Estimates from a network trained on simulations for materials that may not exist (not simulated directly):

With ML-r2SCAN, we obtain for Hf1 Mg1 Mo1 (P4/nmm) a ratio of absorption cross-section to particle volume for a small sphere suspended in water at wavelengths of 400 to 700 nm of 11 μm²/μm³.
Calculations on SrMg9In3 (C2/m) with ML-r2SCAN yield a ratio of absorption cross-section to particle volume for a small sphere suspended in water at wavelengths of 400 to 700 nm of 9 μm²/μm³.
Calculations on Au3 Pt4 Zn2 (C2/m) with ML-r2SCAN yield a ratio of absorption cross-section to particle volume for a small sphere suspended in water at wavelengths of 400 to 700 nm of 18 μm²/μm³.
Calculations on In6 Li6 Sn1 (Immm) with ML-r2SCAN yield a ratio of absorption cross-section to particle volume for a small sphere suspended in water at wavelengths of 400 to 700 nm of 11 μm²/μm³.
Calculations on Pt6 V1 (C2/c) with ML-r2SCAN yield a ratio of absorption cross-section to particle volume for a small sphere suspended in water at wavelengths of 400 to 700 nm of 9 μm²/μm³.
With ML-r2SCAN, we obtain for Al3Pt2CuIn3 (P-62m) a ratio of absorption cross-section to particle volume for a small sphere suspended in water at wavelengths of 400 to 700 nm of 12 μm²/μm³.
With ML-r2SCAN, we obtain for P2 Pd1 Sr1 (Cmcm) a ratio of absorption cross-section to particle volume for a small sphere suspended in water at wavelengths of 400 to 700 nm of 27 μm²/μm³.
Calculations on In1 Pt6 Sb1 (P4/mmm) with ML-r2SCAN yield a ratio of absorption cross-section to particle volume for a small sphere suspended in water at wavelengths of 400 to 700 nm of 8.9 μm²/μm³.
With ML-r2SCAN, we obtain for CuGe5 (P4/mmm) a ratio of absorption cross-section to particle volume for a small sphere suspended in water at wavelengths of 400 to 700 nm of 8.6 μm²/μm³.
With ML-r2SCAN, we obtain for Ga1 Gd5 Mg4 (P4/mmm) a ratio of absorption cross-section to particle volume for a small sphere suspended in water at wavelengths of 400 to 700 nm of 19 μm²/μm³.
With ML-r2SCAN, we obtain for Pt2 Ra9 Sr3 (Immm) a ratio of absorption cross-section to particle volume for a small sphere suspended in water at wavelengths of 400 to 700 nm of 50 μm²/μm³.
With ML-r2SCAN, we obtain for In1 Mg1 Sn1 Y1 (Pmmm) a ratio of absorption cross-section to particle volume for a small sphere suspended in water at wavelengths of 400 to 700 nm of 16 μm²/μm³.
Calculations on In1 Rh1 Sr1 Y1 (F$\bar{4}$3m) with ML-r2SCAN yield a ratio of absorption cross-section to particle volume for a small sphere suspended in water at wavelengths of 400 to 700 nm of 23 μm²/μm³.
Calculations on Ga2 In5 Rh1 Ta7 W1 (Cmcm) with ML-r2SCAN yield a ratio of absorption cross-section to particle volume for a small sphere suspended in water at wavelengths of 400 to 700 nm of 12 μm²/μm³.
With ML-r2SCAN, we obtain for Mg3BeNi8P16 (C2) a ratio of absorption cross-section to particle volume for a small sphere suspended in water at wavelengths of 400 to 700 nm of 10 μm²/μm³.
Calculations on Al1 Si2 Y2 (C2/c) with ML-r2SCAN yield a ratio of absorption cross-section to particle volume for a small sphere suspended in water at wavelengths of 400 to 700 nm of 13 μm²/μm³.
Calculations on NbVW2S8 (Pmm2) with ML-r2SCAN+rVV10 yield a ratio of absorption cross-section to particle volume for a small sphere suspended in water at wavelengths of 400 to 700 nm of 4.4 μm²/μm³.
Calculations on La3 Ni4 Sn2 (C2/m) with ML-r2SCAN yield a ratio of absorption cross-section to particle volume for a small sphere suspended in water at wavelengths of 400 to 700 nm of 18 μm²/μm³.
Calculations on SrNiGe (P4/nmm) with ML-r2SCAN yield a ratio of absorption cross-section to particle volume for a small sphere suspended in water at wavelengths of 400 to 700 nm of 29 μm²/μm³.
With ML-r2SCAN, we obtain for Ni5 Pt1 Zn2 (I4/mmm) a ratio of absorption cross-section to particle volume for a small sphere suspended in water at wavelengths of 400 to 700 nm of 17 μm²/μm³.
Calculations on Au3 Sn4 (C2/m) with ML-r2SCAN yield a ratio of absorption cross-section to particle volume for a small sphere suspended in water at wavelengths of 400 to 700 nm of 10 μm²/μm³.
Calculations on Bi2SbTe (R-3m) with ML-r2SCAN yield a ratio of absorption cross-section to particle volume for a small sphere suspended in water at wavelengths of 400 to 700 nm of 4.2 μm²/μm³.
Calculations on Sc2SbS (P-3) with ML-r2SCAN yield a ratio of absorption cross-section to particle volume for a small sphere suspended in water at wavelengths of 400 to 700 nm of 16 μm²/μm³.
With ML-r2SCAN+rVV10, we obtain for YTi2P2Au4F14 (P-4m2) a ratio of absorption cross-section to particle volume for a small sphere suspended in water at wavelengths of 400 to 700 nm of 5.1 μm²/μm³.
With ML-r2SCAN, we obtain for Cu1 Hf1 Sc1 Zr1 (Amm2) a ratio of absorption cross-section to particle volume for a small sphere suspended in water at wavelengths of 400 to 700 nm of 18 μm²/μm³.
With ML-r2SCAN, we obtain for Ba1 Cu4 Sn3 (Cmcm) a ratio of absorption cross-section to particle volume for a small sphere suspended in water at wavelengths of 400 to 700 nm of 17 μm²/μm³.
Calculations on Ga1 Mg1 Pd2 Sc4 (P6/mmm) with ML-r2SCAN yield a ratio of absorption cross-section to particle volume for a small sphere suspended in water at wavelengths of 400 to 700 nm of 21 μm²/μm³.
Calculations on Hf4 P2 Sb1 Sn1 (P$\bar{6}$m2) with ML-r2SCAN yield a ratio of absorption cross-section to particle volume for a small sphere suspended in water at wavelengths of 400 to 700 nm of 14 μm²/μm³.
With ML-r2SCAN+rVV10, we obtain for Au1 In1 Ta2 (P2/m) a ratio of absorption cross-section to particle volume for a small sphere suspended in water at wavelengths of 400 to 700 nm of 13 μm²/μm³.
With ML-r2SCAN, we obtain for In2 Y2 Zn3 (C2/m) a ratio of absorption cross-section to particle volume for a small sphere suspended in water at wavelengths of 400 to 700 nm of 15 μm²/μm³.
With ML-r2SCAN, we obtain for Au1 Co1 O2 (P4/mmm) a ratio of absorption cross-section to particle volume for a small sphere suspended in water at wavelengths of 400 to 700 nm of 13 μm²/μm³.
With ML-r2SCAN, we obtain for Al3 Co7 (C2/m) a ratio of absorption cross-section to particle volume for a small sphere suspended in water at wavelengths of 400 to 700 nm of 18 μm²/μm³.